Approximate values: calculated results with some random noise added.

The approximate HSE06 hybrid DFT migration barrier (along [0 0 1]) for titanium diffusing interstitially in polar orthorhombic hafnium oxide (Pca21, doubly positive, unpaired electrons: 2) (remark: r2SCAN's barrier changed by +0.40 eV from the smaller supercell to the larger, so it may not be converged in the cell's size; If the spin changes on the way, to 0 unpaired electrons, the barrier in r2SCAN could be as low as 2.57 eV) is about 2.92 eV.
For Mg incorporated on Ge or Si sites at the boundary between the Ge layer and the underlying Si(001) (1.69×10¹⁴ cm⁻²), the approximate r2SCAN meta-GGA energy relative to the main interface site (in place of Ge, in the interior of Ge) is about -0.09 eV.
Property: unrelaxed work of separation; system: monolayer MoS2 on Pt(110); approximate r2SCAN+rVV10 value: about 2.3 J/m².
Our approximate dielectric-dependent hybrid + spin-orbit coupling estimate of the electron barrier from the first layer into the second for the interface of Ba0.5Sr0.5Sn0.5Ti0.5O3 with KNbO3, strained to SrTiO3 (001) (remark: this method failed a lab check: barrier for electrons) is about -2.11 eV.
For Sn incorporated on Ge or Si sites at the boundary between the Ge layer and the underlying Si(001) (1.69×10¹⁴ cm⁻²), the segregation energy (from the interior of Ge) at the approximate r2SCAN meta-GGA level of theory is -0.07 eV.
For a system consisting of monolayer phosphorene stacked on monolayer MoSeTe, the approximate r2SCAN+rVV10 with HSE06 band edges electron barrier from the lower sheet into the upper is about -0.2 eV.
For hafnium diffusing interstitially in zinc blende boron nitride (F-43m, net charge +4), the migration barrier (in all three dimensions) expected from approximate HSE06 hybrid DFT is 3.6 eV.
The approximate HSE06 hybrid DFT data give the transition level above valence band (+1/0) for Ag on Zn's site next to interstitial H in zinc-blende ZnS (F-43m) as 0.2 eV.
Within approximate HSE06 hybrid DFT, the binding energy (positive if they attract) (between neutral defects) for a pair made of gallium-site zinc and arsenic-site carbon (Zn_Ga–C_As) in GaAs (gallium arsenide) comes to -1.22 eV.
The value we adopt for the approximate r2SCAN meta-GGA free energy of segregation to grain boundaries of Au with Sb in solid solution (600 K) is about -0.57 eV.
